K0.5Ag0.5TaO3/KNbO3 on LaScO3(001) / an ML model of a dielectric-dependent hybrid with spin–orbit coupling (remark: this method failed a lab check) / valence band step from KNbO3 to K0.5Ag0.5TaO3: -0.03 eV